These calculated values have been blurred a little, so none is exact

Task: estimate the approximate HSE result for the (Sr_Hf–Lu_Hf) defect complex in monoclinic hafnia.
Answer: binding energy (positive if they attract) (Lu_Hf(-1) + Sr_Hf(-2) → Lu_Hf–Sr_Hf(-3)) -0.57 eV

Task: estimate the approximate HSE result for the (O_N–N_O) defect complex in sinoite (disilicon dinitride oxide).
Answer: binding energy (positive if they attract) (N_O(-1) + O_N(-1) → N_O–O_N(-2)) 0.37 eV

Q: What does approximate HSE give for the (C_O–C_O) defect complex in m-zirconium dioxide (remark: C_O–C_O(+6) may not be converged; a level of C_O–C_O may be missing)?
A: The binding energy (positive if they attract) (C_O(+3) + C_O(+3) → C_O–C_O(+6)) is 1.83 eV.

Q: What does approximate HSE give for the (Se_Si–Al_Si) defect complex in diamond cubic silicon (space group Fd-3m, No. 227)?
A: The binding energy (positive if they attract) (Al_Si(-1) + Se_Si(+1) → Al_Si–Se_Si(0)) is 1.38 eV.

Q: What does approximate HSE give for the (Ge_Y–F_O) defect complex in cubic yttria (space group Ia-3, No. 206)?
A: The binding energy (positive if they attract) (between neutral defects) is 2.8 eV.

Task: estimate the approximate HSE result for the (Cu_i–Ca_Al) defect complex in α-aluminum oxide (space group R-3c, No. 167) (remark: Ca_Al–Cu_i(+3) may not be converged).
Answer: binding energy (positive if they attract) (Fermi level at the valence band's top) -0.41 eV

Task: estimate the approximate HSE result for P on N's site next to P on N's site in wurtzite GaN (space group P63mc).
Answer: binding energy (positive if they attract) (P_N(0) + P_N(0) → P_N–P_N(0)) 0.03 eV

Q: What does approximate HSE give for Be on Ga's site next to Zn on Ga's site in β-Ga2O3 (space group C2/m)?
A: The binding energy (positive if they attract) (Fermi level at the conduction band's bottom) is -0.33 eV.